Within ML-DFT (r2SCAN), MgMn4Si7Ge2 [P4/mnc, tetragonal] is found to have a room-temperature resistivity of 75 micro-ohm cm.
PrThAl2Pt2 [Cmmm, orthorhombic] was studied in ML-DFT (r2SCAN), where its room-temperature resistivity equals 38.7 micro-ohm cm.
Ni3Sn2Sb [P-62m, hexagonal] was studied in ML-DFT (PBEsol), where its room-temperature resistivity equals 8.6 micro-ohm cm.
Within ML-DFT (r2SCAN), La4RuPd3 [Pmm2, orthorhombic] is found to have a room-temperature resistivity of 33.8 micro-ohm cm.